* hexagonal CuNi2Pt3 (P6/mmm): ML-DFT (r2SCAN) bulk modulus B 220 GPa